Ca0.5Pb0.5HfO3/SrHfO3 on BaTiO3(001) by an ML model of a dielectric-dependent hybrid + spin-orbit coupling (remark: this method failed a lab check) → valence band offset of Ca0.5Pb0.5HfO3 with respect to SrHfO3 1.57 eV
β-AlGaO3/β-AlIn0.25Ga0.75O3 on β-Al1.25In0.25Ga0.5O3(001) by an ML model of a dielectric-dependent hybrid + spin-orbit coupling (remark: this method failed a lab check) → valence band offset of β-AlGaO3 with respect to β-AlIn0.25Ga0.75O3 0.00 eV
interface of YInO3 with AgNbO3 on KTaO3(001) by an ML model of a dielectric-dependent hybrid + spin-orbit coupling (remark: this method failed a lab check) → valence band offset of YInO3 with respect to AgNbO3 -0.72 eV
interface of CaHfO3 with CaSn0.25Zr0.75O3 on SrTiO3(001) by an ML model of a dielectric-dependent hybrid + spin-orbit coupling (remark: this method failed a lab check) → valence band offset of CaHfO3 with respect to CaZr0.75Sn0.25O3 0.15 eV
interface of CaTi0.75Zr0.25O3 with Ba0.5Pb0.5Sn0.25Ti0.75O3 on CaZr0.75Ti0.25O3(001) by an ML model of a dielectric-dependent hybrid + spin-orbit coupling (remark: this method failed a lab check) → valence band offset of CaZr0.25Ti0.75O3 with respect to Ba0.5Pb0.5Sn0.25Ti0.75O3 -0.84 eV
interface of β-Ga1.5In0.5O3 with β-AlGaO3 on β-Ga2O3(001) by an ML model of a dielectric-dependent hybrid + spin-orbit coupling (remark: this method failed a lab check) → valence band offset of β-In0.5Ga1.5O3 with respect to β-AlGaO3 0.24 eV
β-AlIn0.5Ga0.5O3/β-Al1.25In0.5Ga0.25O3 on β-Al0.25In0.5Ga1.25O3(010) by an ML model of a dielectric-dependent hybrid + spin-orbit coupling (remark: this method failed a lab check) → valence band offset of β-AlIn0.5Ga0.5O3 with respect to β-Al1.25In0.5Ga0.25O3 0.07 eV
interface of Ba0.5Sr0.5Zr0.25Ti0.75O3 with LaIn0.5Al0.5O3 on LaSc0.75In0.25O3(001) by an ML model of a dielectric-dependent hybrid + spin-orbit coupling (remark: this method failed a lab check) → valence band offset of Ba0.5Sr0.5Zr0.25Ti0.75O3 with respect to LaAl0.5In0.5O3 0.27 eV
β-Al1.25In0.5Ga0.25O3/β-Al0.25In0.25Ga1.5O3 on β-Ga2O3(001) by an ML model of a dielectric-dependent hybrid + spin-orbit coupling (remark: this method failed a lab check) → valence band offset of β-Al1.25In0.5Ga0.25O3 with respect to β-Al0.25In0.25Ga1.5O3 -0.14 eV
Sr0.5Ca0.5TiO3/KTa0.75Nb0.25O3 on KTa0.5Nb0.5O3(001) by an ML model of a dielectric-dependent hybrid + spin-orbit coupling (remark: this method failed a lab check) → valence band offset of Sr0.5Ca0.5TiO3 with respect to KTa0.75Nb0.25O3 0.29 eV
interface of PbTiO3 with BaTiO3 on KNbO3(001) by an ML model of a dielectric-dependent hybrid + spin-orbit coupling (remark: this method failed a lab check) → valence band offset of PbTiO3 with respect to BaTiO3 0.86 eV
β-Al0.75In0.25GaO3/β-Al0.75Ga1.25O3 on β-Al0.25Ga1.75O3(010) by an ML model of a dielectric-dependent hybrid + spin-orbit coupling (remark: this method failed a lab check) → valence band offset of β-Al0.75In0.25GaO3 with respect to β-Al0.75Ga1.25O3 0.00 eV
interface of Y0.5La0.5LuO3 with SrSnO3 on BiGa0.75In0.25O3(001) by an ML model of a dielectric-dependent hybrid + spin-orbit coupling (remark: this method failed a lab check) → valence band offset of La0.5Y0.5LuO3 with respect to SrSnO3 1.35 eV
interface of PbTiO3 with Sr0.5Pb0.5Zr0.5Ti0.5O3 on SrTiO3(001) by an ML model of a dielectric-dependent hybrid + spin-orbit coupling (remark: this method failed a lab check) → valence band offset of PbTiO3 with respect to Sr0.5Pb0.5Zr0.5Ti0.5O3 0.12 eV
Ba0.5Pb0.5TiO3/KTa0.25Nb0.75O3 on SrTiO3(001) by an ML model of a dielectric-dependent hybrid + spin-orbit coupling (remark: this method failed a lab check) → valence band offset of Ba0.5Pb0.5TiO3 with respect to KTa0.25Nb0.75O3 1.09 eV
interface of K0.5Ag0.5Ta0.75Nb0.25O3 with PbTi0.5Hf0.5O3 on KTaO3(001) by an ML model of a dielectric-dependent hybrid + spin-orbit coupling (remark: this method failed a lab check) → valence band offset of K0.5Ag0.5Ta0.75Nb0.25O3 with respect to PbHf0.5Ti0.5O3 -0.75 eV
interface of Pb0.5Sr0.5ZrO3 with Pb0.5Sr0.5HfO3 on KNbO3(001) by an ML model of a dielectric-dependent hybrid + spin-orbit coupling (remark: this method failed a lab check) → valence band offset of Sr0.5Pb0.5ZrO3 with respect to Sr0.5Pb0.5HfO3 0.20 eV
β-Al1.5Ga0.5O3/β-Al0.25In0.25Ga1.5O3 on β-Al0.25In0.25Ga1.5O3(001) by an ML model of a dielectric-dependent hybrid + spin-orbit coupling (remark: this method failed a lab check) → valence band offset of β-Al1.5Ga0.5O3 with respect to β-Al0.25In0.25Ga1.5O3 -0.26 eV
interface of β-AlGaO3 with β-Ga2O3 on β-Al0.5In0.25Ga1.25O3(010) by an ML model of a dielectric-dependent hybrid + spin-orbit coupling (remark: this method failed a lab check) → valence band offset of β-AlGaO3 with respect to β-Ga2O3 -0.01 eV
β-Al0.75Ga1.25O3/β-Al1.25In0.5Ga0.25O3 on β-Al1.25In0.25Ga0.5O3(001) by an ML model of a dielectric-dependent hybrid + spin-orbit coupling (remark: this method failed a lab check) → valence band offset of β-Al0.75Ga1.25O3 with respect to β-Al1.25In0.5Ga0.25O3 -0.02 eV
interface of Pb0.5Sr0.5SnO3 with LaSc0.5Al0.5O3 on SrSnO3(001) by an ML model of a dielectric-dependent hybrid + spin-orbit coupling (remark: this method failed a lab check) → valence band offset of Sr0.5Pb0.5SnO3 with respect to LaAl0.5Sc0.5O3 0.50 eV
interface of AgNbO3 with Ca0.5Sr0.5HfO3 on BaSn0.25Ti0.75O3(001) by an ML model of a dielectric-dependent hybrid + spin-orbit coupling (remark: this method failed a lab check) → valence band offset of AgNbO3 with respect to Sr0.5Ca0.5HfO3 1.24 eV
interface of PbHfO3 with YScO3 on K0.5Ag0.5TaO3(001) by an ML model of a dielectric-dependent hybrid + spin-orbit coupling (remark: this method failed a lab check) → valence band offset of PbHfO3 with respect to YScO3 0.70 eV
LaScO3/PbZr0.5Hf0.5O3 on NaTa0.25Nb0.75O3(001) by an ML model of a dielectric-dependent hybrid + spin-orbit coupling (remark: this method failed a lab check) → valence band offset of LaScO3 with respect to PbZr0.5Hf0.5O3 -0.73 eV
interface of β-Al1.5In0.25Ga0.25O3 with β-Ga1.25Al0.75O3 on β-Al0.5Ga1.5O3(010) by an ML model of a dielectric-dependent hybrid + spin-orbit coupling (remark: this method failed a lab check) → valence band offset of β-Al1.5In0.25Ga0.25O3 with respect to β-Al0.75Ga1.25O3 -0.22 eV
interface of PbTi0.5Sn0.5O3 with Ba0.5Pb0.5Zr0.5Ge0.5O3 on YAl0.5Lu0.5O3(001) by an ML model of a dielectric-dependent hybrid + spin-orbit coupling (remark: this method failed a lab check) → valence band offset of PbSn0.5Ti0.5O3 with respect to Ba0.5Pb0.5Zr0.5Ge0.5O3 0.33 eV
KNb0.75Sb0.25O3/SrSnO3 on KNbO3(001) by an ML model of a dielectric-dependent hybrid + spin-orbit coupling (remark: this method failed a lab check) → valence band offset of KNb0.75Sb0.25O3 with respect to SrSnO3 0.45 eV
interface of SrSnO3 with KNb0.25Ta0.75O3 on KTa0.25Nb0.75O3(001) by an ML model of a dielectric-dependent hybrid + spin-orbit coupling (remark: this method failed a lab check) → valence band offset of SrSnO3 with respect to KTa0.75Nb0.25O3 -0.51 eV
interface of β-Ga1.75In0.25O3 with β-AlGa0.5In0.5O3 on β-Al0.75Ga1.25O3(−201) by an ML model of a dielectric-dependent hybrid + spin-orbit coupling (remark: this method failed a lab check) → valence band offset of β-In0.25Ga1.75O3 with respect to β-AlIn0.5Ga0.5O3 -0.09 eV
KTaO3/LaScO3 on BiScO3(001) by an ML model of a dielectric-dependent hybrid + spin-orbit coupling (remark: this method failed a lab check) → valence band offset of KTaO3 with respect to LaScO3 0.04 eV
interface of LaGaO3 with Ba0.5Pb0.5Sn0.25Ti0.75O3 on NaNbO3(001) by an ML model of a dielectric-dependent hybrid + spin-orbit coupling (remark: this method failed a lab check) → valence band offset of LaGaO3 with respect to Ba0.5Pb0.5Sn0.25Ti0.75O3 -0.92 eV
interface of β-Sc2O3 with β-In0.5Al1.5O3 on β-AlIn0.5Ga0.5O3(001) by an ML model of a dielectric-dependent hybrid + spin-orbit coupling (remark: this method failed a lab check) → valence band offset of β-Sc2O3 with respect to β-Al1.5In0.5O3 0.34 eV